Values estimated by a neural network for known or invented materials

* Ag5P (space group C2/m, no. 12): ML-r²SCAN free-carrier plasma frequency 5.10 eV